Estimated by a model fitted to DFT

* 4H-silicon carbide, complex formed by an indium-for-silicon substitution and a fluorine-for-carbon substitution: surrogate HSE (remark: shallow levels aren't counted) transition level above valence band (0/-1) 3.13 eV
* baddeleyite-type hafnium oxide, complex formed by an interstitial iron atom and a missing oxygen atom: ML-estimated HSE binding energy (positive if they attract) (between neutral defects) 1 eV